These calculated values have been blurred a little, so none is exact

With approximate HSE06, we obtain for F on O's site next to interstitial H in α-Al2O3 (space group R-3c) a binding energy (positive if they attract) (F_O(+1) + H_i(-1) → F_O–H_i(0)) of 1.11 eV.

Calculations on the nearest-neighbour configuration of the Ti_Hf substitutional defect and Si on the Hf sublattice in monoclinic HfO2 (space group P21/c) with approximate HSE06 yield a charge-conserving binding energy for Si_Hf(0) + Ti_Hf(-1) → Si_Hf–Ti_Hf(-1) of 0.64 eV.